ML-DFT-r2SCAN gives BiSnIn4SbSe in Cmmm, #65 a hydrostatic bulk modulus of 47 GPa.
ML-DFT-r2SCAN predicts that RhPdBa in I4mm, #107 has a hydrostatic bulk modulus of 72 GPa.
ML-DFT-r2SCAN gives NiNb3Si2 in P4_2/mmc, #131 a hydrostatic bulk modulus of 206 GPa.
ML-DFT-r2SCAN gives Ni5SrGe2 in Immm, #71 a hydrostatic bulk modulus of 117 GPa.
ML-DFT-r2SCAN predicts that In4AuRh in P4/mmm, #123 has a hydrostatic bulk modulus of 90 GPa.
ML-DFT-r2SCAN gives InRuLaH2 in P6_3/mmc, #194 a hydrostatic bulk modulus of 85 GPa.
ML-r2SCAN+U predicts that Ag2NiTl2O6 in C2, #5 has a hydrostatic bulk modulus of 95 GPa.
ML-DFT-r2SCAN gives TiTeO4 in C2/m a hydrostatic bulk modulus of 54 GPa.
ML-r2SCAN+U gives Sc2Ni5O14 in P4/nmm a hydrostatic bulk modulus of 150 GPa.
ML-r2SCAN+rVV10 predicts that RhAuY2Te4 in I-4 has a hydrostatic bulk modulus of 60 GPa.
ML-DFT-r2SCAN predicts that PdIr2CaSi4 in R-3m, #166 has a hydrostatic bulk modulus of 126 GPa.
ML-DFT-r2SCAN gives K4(OCN)Br3 in Pnma a hydrostatic bulk modulus of 20 GPa.